Estimates for ideal, clean interfaces

{"compound": "Li(110)/SnO2(100) (rutile structure) interface", "method": "ML-predicted r2SCAN+rVV10", "remark": "this method failed a lab check: a work of adhesion's change between two substrates", "work of separation W_sep [J/m2]": 2.99}
{"compound": "monoclinic TaSb2(10-1) on hexagonal LaGa2(0001)", "method": "ML-predicted r2SCAN+rVV10", "work of separation W_sep [J/m2]": 2.22}
{"compound": "orthorhombic Ni3B(010) on hexagonal AuSn(0001)", "method": "ML-predicted r2SCAN+rVV10", "work of separation W_sep [J/m2]": 3.46}
{"compound": "orthorhombic Cu2SnTe3(101) on orthorhombic ZrGe2(010)", "method": "ML-predicted r2SCAN+rVV10", "work of separation W_sep [J/m2]": 1.3}
{"compound": "tetragonal Hf2Si(211) on bcc Nb(110)", "method": "ML-predicted r2SCAN+rVV10", "work of separation W_sep [J/m2]": 4.35}
{"compound": "tetragonal Li2CN2(101) on trigonal GeO2(10-11)", "method": "ML-predicted r2SCAN+rVV10", "work of separation W_sep [J/m2]": 1.47}
{"compound": "hexagonal Mg(10-10) on α-Ga(100)", "method": "ML-predicted r2SCAN+rVV10", "work of separation W_sep [J/m2]": 1.39}
{"compound": "Al3Sc(111) on Sr2TiO4(001) (K2NiF4 structure)", "method": "ML-predicted r2SCAN+rVV10", "remark": "this method failed a lab check: a work of adhesion's change between two substrates", "work of separation W_sep [J/m2]": 0.99}
{"compound": "orthorhombic Ir3Si4(100) on hexagonal Cd(10-10)", "method": "ML-predicted r2SCAN+rVV10", "work of separation W_sep [J/m2]": 1.98}
{"compound": "hexagonal NiAs(10-10) on cubic CoSi(110)", "method": "ML-predicted r2SCAN+rVV10", "work of separation W_sep [J/m2]": 2.17}
{"compound": "hexagonal NbSe2(0001) on tetragonal ZrS(001)", "method": "ML-predicted r2SCAN+rVV10", "work of separation W_sep [J/m2]": 0.7}
{"compound": "rhombohedral RbNdS2(0001) on hexagonal WS2(0001)", "method": "ML-predicted r2SCAN+rVV10", "work of separation W_sep [J/m2]": 0.22}
{"compound": "cubic Co2MnGa(110) on cubic ZnGa2O4(110)", "method": "ML-predicted r2SCAN+rVV10", "remark": "this method failed a lab check: work of separation", "work of separation W_sep [J/m2]": 1.96}
{"compound": "orthorhombic YGe(001) on kesterite Cu2ZnSnS4(100)", "method": "ML-predicted r2SCAN+rVV10", "remark": "this method failed a lab check: work of separation", "work of separation W_sep [J/m2]": 1.54}
{"compound": "tetragonal Pd4S(110) on orthorhombic BaPd(010)", "method": "ML-predicted r2SCAN+rVV10", "work of separation W_sep [J/m2]": 2.21}
{"compound": "AgMg(110) on MoSi2(110) (molybdenum disilicide structure)", "method": "ML-predicted r2SCAN+rVV10", "remark": "this method has passed no lab check, and failed one on pairs that react", "work of separation W_sep [J/m2]": 2.2}